These calculated values have been blurred a little, so none is exact

| Crystal | Symmetry | System | Theory | Result |
|---|---|---|---|---|
| β-Si3N4 | - | Zr(i)(+2), unpaired electrons: 2 | approximate r2SCAN | long-range migration barrier (along [0 0 1]) 0.9 eV |
| Y3Al5O12 | Ia-3d | Cl on the O site paired with a O vacancy, q = +3, garnet | approximate r2SCAN | rate-limiting migration barrier (in all three dimensions) 2.78 eV |
| anatase titanium(IV) oxide | - | interstitial vanadium diffusion, charge state +5 | approximate DFT-r2SCAN | 3D migration barrier 1.92 eV |
| AlAs | F-43m | interstitially diffusing Zn in charge state 0, zinc-blende | approximate r2SCAN | migration energy (in all three dimensions) 0.76 eV |